According to ML-r²SCAN+rVV10, a-Ge–Si–Se (29 at.% Ge, 22 at.% Si and 49 at.% Se) (remark: a learned potential made the glass) has a density of 4.03 g/cc.
At the ML-r²SCAN+rVV10 level, a-SiLaBOx (Si:La:B = 46:43:11) (remark: a learned potential made the glass) shows a density of 4.38 g/cc.